| formula | symmetry | method | E(next same-spin CB) − E(lowest CB) [eV] |
|---|---|---|---|
| Ba2InCu2BiF12 | Pm-3 | ML-r²SCAN+U+rVV10 | 0.2 |
| Lu$_{2}$Mn$_{3}$Sb$_{4}$Te$_{12}$ | P$\bar{1}$ | ML-r²SCAN | 0.1 |